Task: estimate the ML model of the study of adsorption in HSE06+D4 (starting from r2SCAN's structures) result for the (010) surface plane of AlGa₃O₆ (P2₁/m).
Answer: HSE06+D4 adsorption energy of hydrogen 0.73 eV

Task: estimate the ML model of a dielectric-dependent hybrid with spin–orbit coupling result for β-Ga2O3/β-Al1.25In0.5Ga0.25O3 on β-Al1.5Ga0.5O3(−201) (remark: this method failed a lab check).
Answer: electron barrier from β-Ga₂O₃ into β-Al₁.₂₅In₀.₅Ga₀.₂₅O₃ 0.52 eV

Q: What does ML-r2SCAN+rVV10 with HSE06 band edges give for a film of thallium (0001) on lithium chloride (110)?
A: The n-type Schottky barrier is 3.47 eV.

Q: What does ML-r2SCAN+rVV10 give for a-Bi₀.₂₈Zn₀.₀₅As₀.₅₂Sb₀.₁₅ (remark: a learned potential made the glass)?
A: The elastic modulus is 33.2 GPa.

Q: What does ML-r2SCAN meta-GGA give for W₂K₃NaO₈ (P3̄m1)?
A: The hole mass is 7.3 m₀.

Q: What does ML-r2SCAN meta-GGA give for the (101̄1) surface plane of AlMg₂ (P6̄2m)?
A: The E_ads(Cl) from r2SCAN is -2.13 eV.

Q: What does ML-r2SCAN meta-GGA give for MnY₂Si (Amm2)?
A: The bulk modulus B0 is 67 GPa.

Task: estimate the ML-r2SCAN meta-GGA result for Al₇Be₈Te₇P₉ (P6̄2m).
Answer: shear elastic modulus 41.4 GPa

Task: estimate the ML-r2SCAN meta-GGA result for Be₂TlNaCl₆ (C2/c).
Answer: hole mass 3.8 m₀

Q: What does ML-r2SCAN meta-GGA give for manganese mononitride (MnN) (P6̄2m)?
A: The intrinsic resistivity at 300 K is 37.2 μΩ cm.

Task: estimate the ML-r2SCAN meta-GGA result for Zn₄PS₂Br (Pm) (evaluated at temperature T = 300 K).
Answer: isotopically pure κph 2.38 W/mK

Q: What does ML-r2SCAN meta-GGA give for the (100) surface plane of AsPoPt (P2₁3)?
A: The E_ads(F) from r2SCAN is 0.01 eV.